Compound  Space group  Theory  Remark  Result
AgMg2InS4  Cmmm, No. 65  ML-DFT-HSE06  -  estimated Eg 0.85 eV
Na2HfS3  Cmce, No. 64  ML-DFT-r2SCAN  -  ε(0) 17.7
Rb3CoBr5  Pnma, No. 62  ML-r2SCAN+U+rVV10  -  hole effective mass mp* 9.1 m_e
TiN (100) (Fm-3m) on BiVO4 (010) (Pbcn)  -  ML-r2SCAN+rVV10 with HSE06 band edges  this method failed a lab check  n-type Schottky barrier height 0.26 eV